Values estimated by a neural network:

Calculations on amorphous Si80Ca20 oxynitride with 51% N with ML-r2SCAN (remark: a learned potential made the glass) yield a static dielectric constant of 8.4.

With ML-r2SCAN, we obtain for melt-quenched amorphous 61.7Al₂O₃–25.2Y₂O₃–13.1SrO (mol%) (remark: a learned potential made the glass) a static dielectric constant of 11.4.

With ML-r2SCAN, we obtain for melt-quenched amorphous 83.9SiO₂–7.5Nb₂O₅–8.6ZrO₂ (mol%) (remark: a learned potential made the glass) a static dielectric constant of 5.42.

With ML-r2SCAN, we obtain for melt-quenched amorphous Hf₀.₃₈Zr₀.₂₉La₀.₂₁Mg₀.₁₂O₀.₁₇₄N₁.₀₆₇ (remark: a learned potential made the glass) a static dielectric constant of 26.0.

Calculations on melt-quenched amorphous 29Al₂O₃–51.6TiO₂–19.4ZrO₂ (mol%) with ML-r2SCAN (remark: a learned potential made the glass) yield a static dielectric constant of 17.9.

With ML-r2SCAN, we obtain for melt-quenched amorphous Si₀.₈₁Al₀.₁₉O₀.₃₃₁N₁.₀₄₉ (remark: a learned potential made the glass) a static dielectric constant of 8.2.

Calculations on melt-quenched amorphous Sb₁₇As₁₂S₄₄Se₂₇ with ML-r2SCAN (remark: a learned potential made the glass) yield a static dielectric constant of 13.7.

With ML-r2SCAN, we obtain for amorphous Al67Hf17La16 oxynitride with 46% N (remark: a learned potential made the glass) a static dielectric constant of 14.9.

With ML-r2SCAN, we obtain for melt-quenched amorphous 33.3Ta₂O₅–37.3HfO₂–29.3SiO₂ (mol%) (remark: a learned potential made the glass) a static dielectric constant of 13.3.

Calculations on melt-quenched amorphous Al₃₃H₂₄N₄₃ (2.117 g/cc) with ML-r2SCAN (remark: a learned potential made the glass) yield a static dielectric constant of 7.09.

Calculations on amorphous B56Si15Al16Ti13 oxide with ML-r2SCAN (remark: a learned potential made the glass) yield a static dielectric constant of 5.16.

Calculations on melt-quenched amorphous 33.9Nb₂O₅–27.4Ta₂O₅–38.7ZrO₂ (mol%) with ML-r2SCAN (remark: a learned potential made the glass) yield a static dielectric constant of 21.1.

Calculations on melt-quenched amorphous 53.5GeO₂–16.3Nb₂O₅–24.4TiO₂–5.8SiO₂ (mol%) with ML-r2SCAN (remark: a learned potential made the glass) yield a static dielectric constant of 11.2.

With ML-r2SCAN, we obtain for melt-quenched amorphous Al₀.₈₃Sc₀.₁₇ON₀.₃₃₃ (remark: a learned potential made the glass) a static dielectric constant of 10.9.

Calculations on amorphous Si49H51 at 2.072 g/cm³ with ML-r2SCAN (remark: a learned potential made the glass) yield a static dielectric constant of 10.8.

With ML-r2SCAN, we obtain for melt-quenched amorphous 70.8ZrO₂–16.9HfO₂–6.7Ta₂O₅–5.6Y₂O₃ (mol%) (remark: a learned potential made the glass) a static dielectric constant of 22.4.

With ML-r2SCAN, we obtain for amorphous Ta65Y35 oxide (remark: a learned potential made the glass) a static dielectric constant of 18.9.

With ML-r2SCAN, we obtain for melt-quenched amorphous Si₃₃N₆₇ (2.563 g/cc) (remark: a learned potential made the glass) a static dielectric constant of 7.21.

With ML-r2SCAN, we obtain for melt-quenched amorphous 52.6SiO₂–17La₂O₃–30.4PbO (mol%) (remark: a learned potential made the glass) a static dielectric constant of 14.4.

Calculations on melt-quenched amorphous 73.4HfO₂–19Nb₂O₅–7.6Y₂O₃ (mol%) with ML-r2SCAN (remark: a learned potential made the glass) yield a static dielectric constant of 20.4.

With ML-r2SCAN, we obtain for melt-quenched amorphous 52.8La₂O₃–32.4Nb₂O₅–14.8HfO₂ (mol%) (remark: a learned potential made the glass) a static dielectric constant of 23.3.

With ML-r2SCAN, we obtain for amorphous Hf42Al34Mo24 oxide (remark: a learned potential made the glass) a static dielectric constant of 14.3.

With ML-r2SCAN, we obtain for melt-quenched amorphous 70GeO₂–24HfO₂–6ZrO₂ (mol%) (remark: a learned potential made the glass) a static dielectric constant of 9.4.

With ML-r2SCAN, we obtain for melt-quenched amorphous In₆₅Ag₂Se₃₃ (remark: a learned potential made the glass) a static dielectric constant of 29.3.